Values estimated by a neural network for known or invented materials (not simulated directly).

ML-r2SCAN gives ErIr4Zn in F-43m an interband ε2 at 2 eV of 35.6. ML-HSE06 predicts that rhombohedral Al3LuO6 in R-3, rhombohedral has a RI of 1.82. ML-r2SCAN predicts that Y3Ru4Al in Pmmm has a cohesive energy of 5.51 eV atom⁻¹. ML-r2SCAN+SOC gives triclinic H16N2O4Si15 in P-1, triclinic a spin-splitting strength α in the conduction band of 0.0000 eV Å. ML-r2SCAN gives LaOZn4 in Imm2 a Q_LSP (−ε′/ε″) at 633 nm of 0.17. ML-r2SCAN predicts that tetragonal Al9Bi4Y11 in P4/mmm, tetragonal has a DOS(EF) of 0.339 per eV per atom. ML-r2SCAN gives tetragonal Ag2BSbSe4 in I-4, tetragonal a total IR intensity of 2182 km/mol. ML-r2SCAN+rVV10 and r2SCAN gives orthorhombic Rb2Te3 in Cmc21, orthorhombic a polaron mass for electrons of 0.389 m₀. ML-r2SCAN predicts that La5Pd2Ge in I4/mcm has a universal anisotropy index A^U of 0.53. ML-r2SCAN+rVV10 gives orthorhombic Te3Y2 in Imm2, orthorhombic a phonon free energy at 1000 K of -506 meV per atom. ML-HSE06 predicts that orthorhombic BiCa3Ge6O22Ra3Ru in Pmc21, orthorhombic has a RI of 1.99. ML-r2SCAN shifted to the HSE06 gap predicts that Rb2ScF5 in P4/mmm has a birefringence at 589 nm of 0.0160. ML-r2SCAN predicts that orthorhombic CsH2Pd in Cmcm, orthorhombic has a width of the hyperbolic region of 1.372 eV. ML-r2SCAN gives monoclinic Ge2Li4N6Sr3 in C2/m, monoclinic a constant-volume specific heat capacity at 298 K of 0.559 kJ/(kg K). ML-r2SCAN predicts that hexagonal Mn2Si in P-62m, hexagonal has a ρλ figure of merit along the worst transport axis of 27.0 ×10⁻¹⁶ Ω m². ML-r2SCAN gives orthorhombic Cd2OTe in Cmc21, orthorhombic a polaronic hole mass of 0.76 m₀. ML-r2SCAN gives trigonal NiPt4Te8 in P3m1, trigonal a phonon free energy at 298 K of -45 meV per atom. ML-r2SCAN predicts that NaSbS2 in C2/c has a r2SCAN Eg w/o SOC of 1.10 eV. ML-r2SCAN gives triclinic Fe4Ir7Rh in P-1, triclinic a spin polarization of the current of 0 %. ML-r2SCAN+rVV10 shifted to the HSE06 gap gives C5H9BBr3CuNLa3 in Cc a long-wavelength index of refraction of 2.04. ML-r2SCAN gives LaMgVO5 in P21/c a phonon cutoff frequency of 938 cm⁻¹. ML-r2SCAN gives Hf2Pd2GaSb in I-42d a phonon free energy at 200 K of 1.7 meV per atom. ML-r2SCAN gives tetragonal AlGaTi in I41/amd, tetragonal a L* (CIELAB colour) of 76.9. ML-r2SCAN gives VZnCu2WAu3 in Pmm2 a log-log slope of magnetic moment versus volume of 3.11.